{"compound": "In4Ag2Sc", "space_group": "P4/mmm", "method": "ML-r2SCAN", "bulk modulus [GPa]": 71}
{"compound": "Hf5Sn3/O-terminated diamond (100) interface", "method": "ML-r2SCAN", "interface energy [J/m²]": -4.8}
{"compound": "Ag2BaSiTe3Se", "space_group": "Cm", "method": "ML-r2SCAN+rVV10", "hole mass [m_e]": 0.4}
{"compound": "PaTh4Bi3O15", "space_group": "R3m", "method": "ML-r2SCAN", "bulk modulus [GPa]": 150}
{"compound": "Zn2SiO4", "space_group": "Pnma", "system": "(101) surface", "method": "ML-r2SCAN", "surface energy [J/m2]": 0.9}
{"compound": "TaMoN/CdZnTe2 (110) interface", "method": "ML-r2SCAN", "interface energy [J/m²]": 0.5}
{"compound": "PdCrO4", "space_group": "C2/m", "method": "ML-r2SCAN+U+rVV10 and HSE06", "static dielectric constant": 12}
{"compound": "ZnEu2As2", "space_group": "Cmc21", "method": "ML-r2SCAN", "formation energy [eV/atom]": -1.2}
{"compound": "SrCN2", "space_group": "R-3m", "method": "ML-r2SCANh", "electronic permittivity": 2.9}
{"compound": "Al4Ti3C6", "space_group": "P6/mmm", "method": "ML-r2SCAN", "bulk modulus [GPa]": 202}
{"compound": "In(101) on MgWO4(010) (wolframite structure)", "method": "ML-r2SCAN+rVV10 with HSE06 band edges", "electron barrier [eV]": 0.7}
{"compound": "Ca2P3O8", "space_group": "P-1", "system": "neutral O monovacancy, O-rich conditions", "method": "ML-r2SCAN+U", "formation energy [eV]": 4.0}
{"compound": "amorphous ZrO2 with a crystalline WAlN2 metal gate, interfacial oxygen 7 nm⁻²", "method": "ML-r2SCAN", "remark": "a learned potential made the glass; this method failed a lab check", "effective work function [eV]": 4.5}
{"compound": "Ta7Ag3O19", "space_group": "P63/m", "method": "ML-r2SCAN+rVV10", "shear modulus [GPa]": 57}
{"compound": "Hg2Cd2ZrSe7", "space_group": "C2/m", "method": "ML-DD-RSH-CAM with spin-orbit coupling", "estimated band gap [eV]": 1.4}
{"compound": "Ni(001) on LaInO3(100) (orthorhombic perovskite structure)", "method": "ML-r2SCAN+rVV10 with HSE06 band edges", "electron barrier [eV]": 1.4}
{"compound": "WTaHfB2(111) slab", "space_group": "P4/mbm", "method": "ML-r2SCAN", "work function [eV]": 4.4}
{"compound": "Sc6GeS3(30-1) slab", "space_group": "P21/m", "method": "ML-r2SCAN", "work function [eV]": 3.3}
{"compound": "W(110) on LaGaO3(010) (orthorhombic perovskite structure)", "method": "ML-r2SCAN+rVV10 with HSE06 band edges", "electron barrier [eV]": 2.1}
{"compound": "N2H8ThMn6S20Br8Cl6", "space_group": "P-1", "method": "ML-HSE06+D3", "estimated band gap [eV]": 2.7}
{"compound": "a-HfO2-Nb2O5 (25 mol% Nb2O5, balance HfO2)", "method": "ML-r2SCAN", "remark": "a learned potential made the glass", "static dielectric constant": 20}
{"compound": "Ti2GeC3", "space_group": "R3m", "method": "ML-r2SCAN", "estimated band gap [eV]": 0.0}
{"compound": "Ba2CaWO6 (101) (I4/m)/CaO (100) (Fm-3m) interface", "method": "ML-r2SCAN+rVV10 with HSE06 band edges", "valence offset (film less substrate) [eV]": -0.1}
{"compound": "AlGaAs2", "space_group": "R3m", "system": "neutral As monovacancy, As-rich conditions", "method": "ML-r2SCAN", "formation energy [eV]": 4.1}
{"compound": "a-Y0.49Si0.46Ti0.05O1.41N0.23", "method": "ML-r2SCAN", "remark": "a learned potential made the glass", "formation energy [eV/atom]": -3.1}
{"compound": "β-Al0.75In0.5Ga0.75O3/β-(Al0.625Ga0.375)2O3, pseudomorphic on β-Ga2O3(001)", "method": "an ML model of a dielectric-dependent hybrid + SOC", "remark": "this method failed a lab check", "electron barrier from the first layer into the second [eV]": 1.0}
{"compound": "a-Nb42Ge35S23", "method": "ML-r2SCAN with HSE06's shift", "remark": "a learned potential made the glass; this method failed a lab check", "estimated Tauc gap [eV]": 2.2}
{"compound": "amorphous MgO-doped SiO2 (10 mol% MgO)", "method": "an ML model of a learned potential", "density [g/cm³]": 2.2}
{"compound": "Ti2ON2", "space_group": "Cmc21", "method": "ML-r2SCAN+rVV10", "remark": "without LO-TO splitting", "highest zone-center phonon [cm-1]": 832}
{"compound": "Pt5ThSi", "space_group": "P4/mmm", "method": "ML-r2SCAN", "formation energy [eV/atom]": -1.0}
{"compound": "La0.5Y0.5ScO3/SrZrO3 on SrTiO3(001)", "method": "an ML model of a dielectric-dependent hybrid + SOC", "remark": "this method failed a lab check", "electron barrier from the first layer into the second [eV]": -1.0}
{"compound": "Ag3YS3", "space_group": "R-3", "method": "ML-r2SCAN", "electronic permittivity": 7.2}